Machine-learning estimates, not calculations

Compound	Theory	Remark	W_sep [J/m2]
cubic Ir₃Ge₇ (100) on cubic GaSb (100)	ML-predicted r2SCAN+rVV10	this method failed a lab check: work of separation	1.7
orthorhombic PdSi (011) on tetragonal YB₄ (100)	ML-predicted r2SCAN+rVV10	-	2.6
cubic Fe (110) on hexagonal PtSn (10-11)	ML-predicted r2SCAN+rVV10	-	3.2
cubic LaNi₂ (100) on α-Al (100)	ML-predicted r2SCAN+rVV10	-	3.1
monoclinic ZnSiO₃ (100) on rhombohedral AgScO₂ (11-20)	ML-predicted r2SCAN+rVV10	-	1.5
tetragonal WSi₂ (101) on TiSi₂ (021) [Cmcm]	ML-predicted r2SCAN+rVV10	-	2.7
B2 HoRh (110) on hexagonal Ru₂B₃ (10-12)	ML-predicted r2SCAN+rVV10	-	3.9
CoAl (110)/LaB₆ (111) (calcium hexaboride structure) interface	ML-predicted r2SCAN+rVV10	this method has passed no lab check, and failed one on pairs that react	2.2